Machine-learning estimates, not calculations

P42/mnm ZnF2(101) on R-3 NaBiO3(0001) / ML-r²SCAN+rVV10 / work per unit area to separate the interface into two free surfaces 0.44 J/m^2
InTe(100)/RbLaS2(10-14) junction / ML-r²SCAN+rVV10 (remark: this method failed a lab check: work of separation) / work per unit area to separate the interface into two free surfaces 0.64 J/m^2
SrMg2Sb2(10-11)/PtS(110) junction / ML-r²SCAN+rVV10 / work per unit area to separate the interface into two free surfaces 1.4 J/m^2
LuRh2(110)/Na(110) junction / ML-r²SCAN+rVV10 / work per unit area to separate the interface into two free surfaces 1.63 J/m^2
Zn(0001) coating on Pd2Si(10−11) / ML-r²SCAN+rVV10 (remark: this method has passed no lab check, and failed one on pairs that react) / reversible work per unit area to separate the interface into two free surfaces 2.13 J/m^2
Cu15Si4(110)/Al(110) junction / ML-r²SCAN+rVV10 / work per unit area to separate the interface into two free surfaces 2.84 J/m^2
ScB2(10-11)/Dy(10-11) junction / ML-r²SCAN+rVV10 / work per unit area to separate the interface into two free surfaces 2.7 J/m^2
I41/amd TaBO4(110) on I41/amd NbBO4(110) / ML-r²SCAN+rVV10 / work per unit area to separate the interface into two free surfaces 1.24 J/m^2
PtSn2(111)/SrSn(111) junction / ML-r²SCAN+rVV10 / work per unit area to separate the interface into two free surfaces 1.23 J/m^2
WN(10-10)/trigonal SiO2(10-10) junction / ML-r²SCAN+rVV10 (remark: this method failed a lab check: work of separation) / work per unit area to separate the interface into two free surfaces 1.36 J/m^2
Fm-3m Cu(111) on P-6m2 LiPd(10-11) / ML-r²SCAN+rVV10 / work per unit area to separate the interface into two free surfaces 2.66 J/m^2
GeSe(100)/ZnCO3(10-14) junction / ML-r²SCAN+rVV10 / work per unit area to separate the interface into two free surfaces 0.38 J/m^2
AlB2-type YSi2(10-10)/CaMg2Bi2(0001) junction / ML-r²SCAN+rVV10 (remark: this method failed a lab check: work of separation) / work per unit area to separate the interface into two free surfaces 0.82 J/m^2
Ca(001) coating on C49-type TiSi2(010) / ML-r²SCAN+rVV10 (remark: this method has passed no lab check, and failed one on pairs that react) / reversible work per unit area to separate the interface into two free surfaces 2.08 J/m^2
InP(110)/cubic C(110) junction / ML-r²SCAN+rVV10 / work per unit area to separate the interface into two free surfaces 1.86 J/m^2
Ti6O(0001)/Ni(100) junction / ML-r²SCAN+rVV10 / work per unit area to separate the interface into two free surfaces 5.53 J/m^2
InBi(001)/Hf3Si2(110) junction / ML-r²SCAN+rVV10 / work per unit area to separate the interface into two free surfaces 2.33 J/m^2
Ti2GaN(0001)/trigonal Pr2O3(0001) junction / ML-r²SCAN+rVV10 (remark: this method failed a lab check: work of separation) / work per unit area to separate the interface into two free surfaces 2.14 J/m^2
SrCuAs(10-12)/Mg2NF(101) junction / ML-r²SCAN+rVV10 / work per unit area to separate the interface into two free surfaces 1.03 J/m^2
Pb(110)/BeS(110) junction / ML-r²SCAN+rVV10 (remark: this method failed a lab check: work of separation) / work per unit area to separate the interface into two free surfaces 0.41 J/m^2
bcc W(110)/In4Te3(010) junction / ML-r²SCAN+rVV10 (remark: this method failed a lab check: work of separation) / work per unit area to separate the interface into two free surfaces 1.24 J/m^2
Co2MnGa(110)/Pd7Se2(001) junction / ML-r²SCAN+rVV10 / work per unit area to separate the interface into two free surfaces 3.04 J/m^2
Pt(001) coating on Ta-terminated ε-TaN-type TaN(0001) / ML-r²SCAN+rVV10 (remark: this method has passed no lab check, and failed one on pairs that react) / reversible work per unit area to separate the interface into two free surfaces 6.44 J/m^2
Ti(10-10)/YCu5(11-21) junction / ML-r²SCAN+rVV10 / work per unit area to separate the interface into two free surfaces 3.68 J/m^2
MoB2(10-11)/CaSO4(100) junction / ML-r²SCAN+rVV10 (remark: this method failed a lab check: work of separation) / work per unit area to separate the interface into two free surfaces 0.85 J/m^2
Ti2N(110)/MgF2(100) junction / ML-r²SCAN+rVV10 (remark: this method failed a lab check: work of separation) / work per unit area to separate the interface into two free surfaces 1.14 J/m^2
Ra(100)/KNbO3(010) junction / ML-r²SCAN+rVV10 (remark: this method failed a lab check: work of separation) / work per unit area to separate the interface into two free surfaces 0.92 J/m^2
Ag(111) coating on NbN(110) / ML-r²SCAN+rVV10 (remark: this method has passed no lab check, and failed one on pairs that react) / reversible work per unit area to separate the interface into two free surfaces 2.39 J/m^2
I4/mmm Pt2Si(101) on Pm-3m Ni3Si(110) / ML-r²SCAN+rVV10 / work per unit area to separate the interface into two free surfaces 4.22 J/m^2
CoAl(110) coating on graphite-type C(0001) / ML-r²SCAN+rVV10 (remark: this method failed its lab check) / reversible work per unit area to separate the interface into two free surfaces 0.31 J/m^2
Cmcm VB(111) on I4/mcm Ir3Si(001) / ML-r²SCAN+rVV10 / work per unit area to separate the interface into two free surfaces 5.7 J/m^2
Fm-3m PbSe(110) on I-42d AgAlTe2(110) / ML-r²SCAN+rVV10 / work per unit area to separate the interface into two free surfaces 0.81 J/m^2